Estimated by a model fitted to DFT

We ran ML-predicted HSE06 on Se at a site normally held by O immediately neighbouring the Lu-on-Hf substitution in polar orthorhombic HfO2 and found that its binding energy evaluated at the conduction band's bottom is 0.07 eV.
When the Ti-on-Zn substitution next to the Ge_Zn substitutional defect in zinc-blende ZnSe is calculated with ML-predicted HSE06, the binding energy for Ge_Zn(0) + Ti_Zn(+1) → Ge_Zn–Ti_Zn(+1) is 0.24 eV.
When the nearest-neighbour configuration of one N atom in place of a host O atom and C occupying one O site in cuprite Cu2O is calculated with surrogate HSE06, the charge-neutral pair binding energy is 0.79 eV.
When a single Ti atom replacing Sn with Si substituting for Sn as its nearest neighbour in rutile SnO2 [P42/mnm] is calculated with estimated HSE06, the defect-pair binding energy for Si_Sn(0) + Ti_Sn(0) → Si_Sn–Ti_Sn(0) is 0.13 eV.
We ran surrogate HSE06 on the nearest-neighbour pair of Y on the Zr sublattice and one Be atom in place of a host Hf atom in Hf0.5Zr0.5O2 in hafnia's polar orthorhombic form, with Hf and Zr in alternate (001) planes and found that its binding energy (positive if they attract) (Be_Hf(+1) + Y_Zr(-1) → Be_Hf–Y_Zr(0)) is 1.18 eV.
When Zr in place of one Ga atom beside Li at a Ga site in In0.5Ga0.5As, with In and Ga in alternate (001) planes (the real alloy is mostly random) is calculated with estimated HSE06, the binding energy at E_F = the conduction band's bottom is 0.6 eV.
We ran ML-estimated HSE06 on substitutional B on the Si site next to a single K atom replacing Si in β-Si3N4 and found that its binding energy (positive if they attract) (B_Si(-1) + K_Si(-3) → B_Si–K_Si(-4)) is -0.96 eV.
When the P_Si-Co_i pair in 4H-SiC is calculated with ML-HSE06, the binding energy (positive if they attract) (Fermi level at the valence band's top) is -1.14 eV.